Machine-learning estimates for possibly hypothetical materials.

Q: What does ML-DFT-r2SCAN give for a (10-10)-oriented LaCaGa4 surface (P63mc)?
A: The work function Φ is 2.83 eV.